Properties predicted by machine learning for possibly hypothetical materials (not simulated directly).

We ran ML-r2SCAN on ScTi3Ir3O15 [P3m1, No. 156] and found that its net moment is 0.002 μB per atom.

When W2O4(PO4) [Cm, No. 8] is calculated with ML-r2SCAN+U, the net moment is 0.023 μB per atom.

When Sc2MnZnC [P4/mmm, No. 123] is calculated with ML-r2SCAN, the net moment is 0.001 μB per atom.

When SrSc12Co6 [Im-3] is calculated with ML-r2SCAN, the net moment is 0.005 μB per atom.